A fitted model's guesses for materials that may not exist (not calculations)

When amorphous Ni62Sr38 oxide is calculated with ML-r²SCAN+rVV10 (remark: a learned potential made the glass), the material density is 5.06 g cm⁻³.
When a two-layer CuTeCl slab is calculated with ML-r²SCAN+rVV10 (remark: this method failed a lab check), the reversible work of separation per unit interface area is 0.340 J m⁻².